Machine-learning estimates, not calculations

When oxygen-site carbon next to zirconium-site rhenium (C_O–Re_Zr) in baddeleyite (zirconium(IV) oxide) is calculated with ML-HSE06 hybrid DFT, the pairing energy for n-type limit, EF = Ec (energy cost of separating the pair) is -0.04 eV.
We ran ML-HSE06 hybrid DFT on substitutional bismuth next to iron in an interstitial position (Bi_Si–Fe_i) in elemental silicon-I and found that its pairing energy for Bi_Si⁰ + Fe_i⁰ → (Bi_Si–Fe_i)⁰ (energy cost of separating the pair) is 0.09 eV.
When gallium-site lutetium next to gallium-site molybdenum (Lu_Ga–Mo_Ga) in monoclinic gallium sesquioxide is calculated with ML-predicted HSE06 hybrid DFT, the pairing energy for Lu_Ga⁰ + Mo_Ga⁺³ → (Lu_Ga–Mo_Ga)⁺³ (energy cost of separating the pair) is 0 eV.
We ran surrogate HSE06 hybrid DFT on interstitial Hf next to interstitial O in monoclinic HfO2 (space group P21/c) and found that its pairing energy for Hf_i⁺⁴ + O_i⁰ → (Hf_i–O_i)⁺⁴ (energy cost of separating the pair) is 0.36 eV.
When gallium-site magnesium next to gallium-site titanium (Mg_Ga–Ti_Ga) in cubic gallium(III) antimonide is calculated with ML-predicted HSE06 hybrid DFT, the pairing energy for Mg_Ga⁻¹ + Ti_Ga⁺¹ → (Mg_Ga–Ti_Ga)⁰ (energy cost of separating the pair) is 0.24 eV.
When As on Si's site next to P on Si's site in β-Si3N4 (space group P63/m) is calculated with ML-estimated HSE06 hybrid DFT, the pairing energy for As_Si⁺¹ + P_Si⁺¹ → (As_Si–P_Si)⁺² (energy cost of separating the pair) is -0.65 eV.
When Be on Al's site next to Si on Al's site in rhombohedral LaAlO3 (space group R-3c) is calculated with surrogate HSE06 hybrid DFT, the pairing energy for neutral pair from neutral constituents (energy cost of separating the pair) is 4.89 eV.
We ran ML-predicted HSE06 hybrid DFT on aluminum-site copper next to arsenic-site tellurium (Cu_Al–Te_As) in B3 aluminium arsenide and found that its pairing energy for Cu_Al⁻¹ + Te_As⁺¹ → (Cu_Al–Te_As)⁰ (energy cost of separating the pair) is 0.74 eV.
We ran ML-HSE06 hybrid DFT on zirconium-site lanthanum next to zirconium-site magnesium (La_Zr–Mg_Zr) in hafnium zirconate (HfZrO4) (space group No. 7) (an ordered alloy) and found that its pairing energy for Fermi level at the host's own trapped hole's level (energy cost of separating the pair) is 0.87 eV.
We ran surrogate HSE06 hybrid DFT on vanadium (V, which isn't a vacancy) on Si's site next to interstitial Li in 4H-SiC (space group P63mc) and found that its pairing energy for vanadium_Si⁻¹ + Li_i⁺¹ → (vanadium_Si–Li_i)⁰ (energy cost of separating the pair) is 1.12 eV.
We ran ML-HSE06 hybrid DFT on yttrium-site magnesium next to yttrium-site zinc (Mg_Y–Zn_Y) in cubic yttrium sesquioxide (space group No. 206) and found that its pairing energy for Mg_Y⁰ + Zn_Y⁰ → (Mg_Y–Zn_Y)⁰ (energy cost of separating the pair) is 0.95 eV.
When germanium-site carbon next to silicon-site hafnium (C_Ge–Hf_Si) in zinc-blende SiGe (space group No. 216) (an ordered alloy) is calculated with ML-estimated HSE06 hybrid DFT, the pairing energy for neutral pair from neutral constituents (energy cost of separating the pair) is 0.61 eV.
We ran ML-HSE06 hybrid DFT on interstitial K next to interstitial Li in BN (space group F-43m) and found that its pairing energy for neutral pair from neutral constituents (energy cost of separating the pair) is 2.24 eV.
We ran ML-HSE06 hybrid DFT on germanium-site aluminum next to germanium-site boron (Al_Ge–B_Ge) in quartz-type germanium(IV) oxide and found that its pairing energy for EF = Ev + Eg/2 (energy cost of separating the pair) is -0.56 eV.
We ran ML-estimated HSE06 hybrid DFT on aluminum-site boron next to aluminum-site zirconium (B_Al–Zr_Al) in α-aluminum(III) oxide (space group No. 167) and found that its pairing energy for B_Al⁰ + Zr_Al⁻¹ → (B_Al–Zr_Al)⁻¹ (energy cost of separating the pair) is 1.71 eV.
We ran ML-predicted HSE06 hybrid DFT on lanthanum-site magnesium next to lanthanum-site titanium (Mg_La–Ti_La) in hexagonal lanthanum sesquioxide (space group No. 164) and found that its pairing energy for Mg_La⁺¹ + Ti_La⁺¹ → (Mg_La–Ti_La)⁺² (energy cost of separating the pair) is 0.44 eV.
We ran estimated HSE06 hybrid DFT on arsenic-site tellurium next to chromium in an interstitial position (Te_As–Cr_i) in CuAu-I ordered GaInAs2 (space group No. 115) (an ordered alloy) and found that its pairing energy for Te_As⁺¹ + Cr_i⁺¹ → (Te_As–Cr_i)⁺² (energy cost of separating the pair) is -0.26 eV.
When nitrogen-site chlorine next to gallium-site titanium (Cl_N–Ti_Ga) in wurtzite gallium mononitride is calculated with ML-HSE06 hybrid DFT, the pairing energy for Cl_N⁺² + Ti_Ga⁰ → (Cl_N–Ti_Ga)⁺² (energy cost of separating the pair) is 0.42 eV.
When substitutional chlorine next to substitutional oxygen (Cl_C–O_C) in carbon (C) (space group No. 227) is calculated with ML-predicted HSE06 hybrid DFT, the pairing energy for neutral pair from neutral constituents (energy cost of separating the pair) is 6.05 eV.
We ran surrogate HSE06 hybrid DFT on aluminum on the nitrogen site next to aluminum-site tungsten (Al_N–W_Al) in wurtzite aluminium nitride (space group No. 186) and found that its pairing energy for Al_N⁺¹ + W_Al⁺¹ → (Al_N–W_Al)⁺² (energy cost of separating the pair) is 2.25 eV.
When zinc-site titanium next to iron in an interstitial position (Ti_Zn–Fe_i) in indium gallium zinc oxide (InGaZnO4) (space group No. 10) (an ordered alloy) is calculated with estimated HSE06 hybrid DFT, the pairing energy for neutral pair from neutral constituents (energy cost of separating the pair) is 0.1 eV.
When tungsten-site lanthanum next to iron in an interstitial position (La_W–Fe_i) in 2H-tungsten(IV) selenide is calculated with ML-predicted HSE06 hybrid DFT, the pairing energy for La_W⁻² + Fe_i⁺¹ → (La_W–Fe_i)⁻¹ (energy cost of separating the pair) is 1.1 eV.
When molybdenum-site magnesium next to oxygen in an interstitial position (Mg_Mo–O_i) in molybdenite (moly disulfide) (space group No. 194) is calculated with ML-predicted HSE06 hybrid DFT, the pairing energy for neutral pair from neutral constituents (energy cost of separating the pair) is 0.86 eV.
When silicon-site boron next to copper in an interstitial position (B_Si–Cu_i) in alpha-quartz silicon(IV) oxide is calculated with ML-HSE06 hybrid DFT, the pairing energy for EF = Ev + Eg/2 (energy cost of separating the pair) is 1.67 eV.